Approximate values: calculated results with some random noise added.

For the migration energy in the (0 0 1) plane for interstitial Zn diffusion in hexagonal BN (P6₃/mmc, neutral charge state), the approximate r2SCAN value is about 0.1 eV.
For interstitial P diffusion in AlAs (1- charge state), we find the approximate r2SCAN Em (3D) to be about 0.87 eV.
Density functional theory with approximate HSE06 puts the barrier height for holes going from Si₀.₅Ge₀.₅ to Ge for the interface of Si0.5Ge0.5 on Ge(001) (remark: the alloy is an ordered stand-in) at 0.29 eV.
In the approximate r2SCAN description of Pt migration by the vacancy mechanism in Mo (Im-3m, bcc, on Mo's site, paired with a vacancy of Mo), the vacancy formation energy is about 3.3 eV.
Note that the approximate r2SCAN (Ansatz, relaxing) E_seg per defect for a Σ3 twist (110) grain boundary in Mo with O in hole 1 and O in hole 2 and O for its roomy atom is -2.0 eV.
